Surrogate-model predictions

HfO2 in Pca21, interstitial H next to interstitial Ni by ML-estimated HSE06 → E_bind (positive if bound) for EF at midgap 0.03 eV